Estimated by a model fitted to DFT

| compound | space group | case | functional | remark | result |
|---|---|---|---|---|---|
| corundum (alumina) | - | pair made of Lu replacing Al and Ta replacing Al | ML-predicted hybrid DFT (HSE06) | shallow levels aren't counted | (2-/3-) level relative to the valence band maximum 7.99 eV |
| wurtzite AlN | P63mc | Y on Al's site next to interstitial O | surrogate hybrid DFT (HSE06) | shallow levels aren't counted | (+/0) level relative to the valence band maximum 0.47 eV |
| 4H-silicon carbide | - | pair made of K replacing C and Sn replacing Si | ML-predicted hybrid DFT (HSE06) | - | association energy (positive = bound) for K(C)^2+ + Sn(Si)^0 ⇌ (K(C)–Sn(Si))^2+ 0.57 eV |
| monoclinic zirconia | - | pair made of Nb replacing Zr and Ti replacing Zr | ML-hybrid DFT (HSE06) | shallow levels aren't counted | (+/0) level relative to the valence band maximum 3.52 eV |
| rhombohedral perovskite lanthanum aluminate | - | pair made of As replacing La and O on the La site | ML-estimated hybrid DFT (HSE06) | - | association energy (positive = bound) for As(La)^2+ + O(La)^+ ⇌ (As(La)–O(La))^3+ 0.72 eV |
| cubic diamond (carbon) | - | pair made of the vacancy and interstitial K | surrogate hybrid DFT (HSE06) | - | association energy (positive = bound) for V(C)^2- + K(i)^+ ⇌ (V(C)–K(i))^- 7.03 eV |
| cubic Sc2O3 | Ia-3 | Be on Sc's site next to interstitial Ni | ML-estimated hybrid DFT (HSE06) | - | association energy (positive = bound) for Be(Sc)^- + Ni(i)^+ ⇌ (Be(Sc)–Ni(i))^0 1.33 eV |
| 2H-MoS2 | P63/mmc | O on S's site next to Si on S's site | ML-estimated hybrid DFT (HSE06) | shallow levels aren't counted | (-/2-) level's depth below the conduction band minimum 0.12 eV |
| IGZO (InGaZnO4) | #10 | pair made of Mg replacing Zn and Sr replacing Zn, an ordered alloy | ML-predicted hybrid DFT (HSE06) | shallow levels aren't counted | (+/0) level relative to the valence band maximum 0.19 eV |
| periclase (magnesium oxide) | - | pair made of Be replacing Mg and O on the Mg site | estimated hybrid DFT (HSE06) | - | association energy (positive = bound) for neutral defects 1.05 eV |
| disilicon dinitride oxide (Si2N2O) | #36 | pair made of Ga replacing Si and P replacing O | ML-predicted hybrid DFT (HSE06) | - | association energy (positive = bound) for Ga(Si)^0 + P(O)^+ ⇌ (Ga(Si)–P(O))^+ 2.19 eV |
| ferroelectric orthorhombic hafnium oxide | - | pair made of P replacing O and Sn replacing Hf | ML-estimated hybrid DFT (HSE06) | - | association energy (positive = bound) for P(O)^7+ + Sn(Hf)^0 ⇌ (P(O)–Sn(Hf))^7+ 0.18 eV |
| zinc-blende GaAs | F-43m | C on Ga's site next to In on Ga's site | surrogate hybrid DFT (HSE06) | shallow levels aren't counted | (+/-) level relative to the valence band maximum 1.26 eV |
| α-tin monoxide | - | pair made of In replacing Sn and interstitial Cl | estimated hybrid DFT (HSE06) | - | association energy (positive = bound) for In(Sn)^- + Cl(i)^+ ⇌ (In(Sn)–Cl(i))^0 0.5 eV |
| wurtzite gallium nitride | #186 | pair made of Ta replacing Ga and a N vacancy | ML-predicted hybrid DFT (HSE06) | shallow levels aren't counted | (3+/2+) level relative to the valence band maximum 1.43 eV |
| wurtzite beryllium oxide | - | pair made of Fe replacing Be and Sc replacing Be | ML-predicted hybrid DFT (HSE06) | - | association energy (positive = bound) for Fe(Be)^+ + Sc(Be)^+ ⇌ (Fe(Be)–Sc(Be))^2+ -0.6 eV |